Surrogate-model predictions

Task: estimate the ML-estimated HSE result for the Fe–Cu complex (Fe_Ti–Cuᵢ) in antiferrodistortive STO.
Answer: association energy (positive means attraction) for Fe_Ti⁺¹ + Cuᵢ⁺² -> (Fe_Ti–Cuᵢ)⁺³ 0.13 eV

Q: What does ML-predicted r²SCAN give for migration of the Ru interstitial in hafnia (space group Pca2₁, No. 29) (polar orthorhombic, +4 charge state)?
A: The migration barrier is 3.08 eV.

Task: estimate the estimated HSE result for Li on Zr's site next to Si on Zr's site in HfZrO4 (space group Pc) (an ordered alloy).
Answer: association energy (positive means attraction) for Fermi energy at mid-gap 0.78 eV

Q: What does estimated HSE give for migration of the Lu interstitial in scandia (space group Ia3̄, No. 206) (bixbyite, +3 charge state)?
A: The migration barrier is 2.13 eV.

Task: estimate the estimated HSE result for the O–Se complex (ON–SeN) in gallium(III) nitride.
Answer: association energy (positive means attraction) for O_N⁺¹ + Se_N⁺¹ -> (O_N–Se_N)⁺² -0.39 eV

Q: What does ML-HSE give for the P–H complex (P_Si–Hᵢ) in silicon (remark: shallow levels aren't counted)?
A: The transition level ε(+2/0) measured from the VBM is 0.08 eV.

Q: What does ML-HSE give for the Au–Be complex (AuC–BeC) in diamond (carbon)?
A: The association energy (positive means attraction) for Au_C⁻¹ + Be_C⁻¹ -> (Au_C–Be_C)⁻² is 3.15 eV.

Q: What does estimated r²SCAN give for Va_C-mediated As_C diffusion in silicon carbide (space group F4̄3m, No. 216) (3C, -2 charge state)?
A: The migration barrier is 3.81 eV.

Q: What does ML-estimated HSE give for Hf on Al's site next to Sn on Al's site in wurtzite AlN (space group P63mc)?
A: The association energy (positive means attraction) for Hf_Al⁺¹ + Sn_Al⁺¹ -> (Hf_Al–Sn_Al)⁺² is -0.56 eV.

Q: What does estimated HSE give for the Sr–F complex (Sr_Al–Fᵢ) in theta-aluminum oxide (space group C2/m, No. 12)?
A: The association energy (positive means attraction) for Sr_Al⁺¹ + Fᵢ⁰ -> (Sr_Al–Fᵢ)⁺¹ is 1.3 eV.

Task: estimate the ML-estimated r²SCAN result for migration of the Co interstitial in zirconium dioxide (space group P2₁/c, No. 14) (monoclinic, neutral).
Answer: migration barrier 2.04 eV

Q: What does ML-predicted r²SCAN give for Mo migration by the interstitial mechanism in Ga2O3 (space group C2/m) (β-phase, charge +1)?
A: The migration barrier is 0.8 eV.

Task: estimate the estimated HSE result for the Ga–Li complex (GaZn–LiZn) in zinc telluride.
Answer: association energy (positive means attraction) for Ga_Zn⁺¹ + Li_Zn⁻¹ -> (Ga_Zn–Li_Zn)⁰ 0.38 eV

Q: What does ML-HSE give for the Ti–Zn complex (TiCa–ZnCa) in α-calcium fluoride (remark: shallow levels aren't counted)?
A: The transition level ε(+1/0) measured from the VBM is 6.28 eV.

Task: estimate the ML-r²SCAN result for migration of the Sn interstitial in titania (space group P4₂/mnm, No. 136) (rutile, neutral).
Answer: migration barrier 1.27 eV

Task: estimate the surrogate HSE result for a defect pair of rhenium on the tin site and a missing oxygen atom in tetragonal rutile SnO2 (remark: shallow levels aren't counted).
Answer: transition level ε(+5/+4) measured from the VBM 1.01 eV

Q: What does surrogate r²SCAN give for migration of the B interstitial in germania (space group P3₁21, No. 152) (α-quartz, +3 charge state)?
A: The migration barrier is 0.84 eV.

Q: What does estimated HSE give for the Fe–Se complex (FeMg–SeO) in magnesia?
A: The association energy (positive means attraction) for Fermi energy at the valence band edge is -1.1 eV.

Q: What does ML-predicted HSE give for the Al–Re complex (AlZn–ReZn) in zinc(II) oxide (remark: shallow levels aren't counted)?
A: The transition level ε(+3/+2) measured from the VBM is 1.53 eV.

Task: estimate the estimated HSE result for Ta on Be's site next to interstitial O in wurtzite BeO (space group P63mc).
Answer: association energy (positive means attraction) for Ta_Be⁺³ + Oᵢ⁰ -> (Ta_Be–Oᵢ)⁺³ 0.09 eV

Task: estimate the estimated HSE result for P on O's site next to interstitial Si in alpha-quartz SiO2 (space group P3221).
Answer: association energy (positive means attraction) for Fermi energy at the valence band edge -0.45 eV

Q: What does estimated HSE give for the P–S complex (PO–SO) in disilicon dinitride oxide (space group Cmc2₁, No. 36)?
A: The association energy (positive means attraction) for P_O⁰ + S_O⁰ -> (P_O–S_O)⁰ is 0.29 eV.

Q: What does ML-estimated HSE give for the Ti–H complex (Ti_Ga–Hᵢ) in gallium(III) arsenide (remark: shallow levels aren't counted)?
A: The transition level ε(+2/+1) measured from the VBM is 0.24 eV.

Task: estimate the surrogate HSE result for migration of the As interstitial in LAO (space group R3̄c, No. 167) (rhombohedral, +3 charge state).
Answer: migration barrier 1.88 eV

Task: estimate the ML-HSE result for P on In's site next to Sn on Ga's site in InGaZnO4 (space group P2/m) (an ordered alloy) (remark: shallow levels aren't counted).
Answer: transition level ε(+3/+1) measured from the VBM 2.45 eV

Q: What does ML-HSE give for the Cd–La complex (CdB–LaB) in h-boron nitride (space group P6₃/mmc, No. 194)?
A: The association energy (positive means attraction) for Cd_B⁰ + La_B⁺¹ -> (Cd_B–La_B)⁺¹ is 1.52 eV.

Q: What does estimated HSE give for Hf on In's site next to interstitial C in bixbyite In2O3 (space group Ia-3) (remark: shallow levels aren't counted)?
A: The transition level ε(+5/+3) measured from the VBM is 1.29 eV.

Task: estimate the ML-HSE result for the Sn–Ni complex (Sn_Ge–Niᵢ) in zinc-blende SiGe (compositionally ordered alloy).
Answer: association energy (positive means attraction) for Sn_Ge⁰ + Niᵢ⁰ -> (Sn_Ge–Niᵢ)⁰ 0.07 eV

Task: estimate the estimated HSE result for the Zn–vacancy complex (ZnY–VO) in cubic yttria (space group Ia3̄, No. 206).
Answer: association energy (positive means attraction) for Zn_Y⁻¹ + Va_O⁻¹ -> (Zn_Y–Va_O)⁻² 1.1 eV

Q: What does estimated HSE give for interstitial Be next to interstitial vanadium (V, which isn't a vacancy) in β-Si3N4 (space group P63/m)?
A: The association energy (positive means attraction) for neutral defects is 1.43 eV.

Q: What does ML-estimated r²SCAN give for migration of the Cr interstitial in cadmium telluride (+1 charge state)?
A: The migration barrier is 0.5 eV.

Task: estimate the surrogate r²SCAN result for migration of the F interstitial in nickel monosilicide (space group Pnma, No. 62) (orthorhombic).
Answer: migration barrier 0.55 eV